Learned estimates of DFT results:

compound  method  remark  result
HfSiO₄ (101) [I4₁/amd]/Ba₂BiSbO₆ (11-20) [R-3] stack  ML-r2SCAN+rVV10 with HSE06 band edges  -  valence band offset E_v(HfSiO₄) − E_v(Ba₂BiSbO₆) -1.9 eV
GaN (100) [F-43m]/AlSb (110) [F-43m] stack  ML-r2SCAN+rVV10 with HSE06 band edges  -  valence band offset E_v(GaN) − E_v(AlSb) -1.8 eV
Sr₂ZnN₂ (001) [I4/mmm]/ZnGeP₂ (100) [I-42d] stack  ML-r2SCAN+rVV10 with HSE06 band edges  -  valence band offset E_v(Sr₂ZnN₂) − E_v(ZnGeP₂) 0.0 eV
Rb₂HgO₂ (001) [I4/mmm]/Ca₂Si (100) [Pnma] stack  ML-r2SCAN+rVV10 with HSE06 band edges  -  valence band offset E_v(Rb₂HgO₂) − E_v(Ca₂Si) -3.1 eV
R-3m NaInSe2(01-12) on Ia-3 Dy2O3(110)  ML-r2SCAN+rVV10 with HSE06 band edges  4f levels left out  valence band offset E_v(NaInSe₂) − E_v(Dy₂O₃) 0.8 eV
GeTe (11-20) [R3m]/ScAl₃N₄ (010) [Cm] [wurtzite (11-20)] stack  ML-r2SCAN+rVV10 with HSE06 band edges  -  valence band offset E_v(GeTe) − E_v(ScAl₃N₄) 2.6 eV
Si (111) [Fd-3m]/AlGaAs₂ (100) [P-4m2] [zincblende (110)] stack  ML-r2SCAN+rVV10 with HSE06 band edges  -  valence band offset E_v(Si) − E_v(AlGaAs₂) 0.4 eV
InGaAs₂ (100) [P-4m2] [zincblende (110)]/CaSnF₆ (11-20) [R-3] stack  ML-r2SCAN+rVV10 with HSE06 band edges  -  valence band offset E_v(InGaAs₂) − E_v(CaSnF₆) 6.4 eV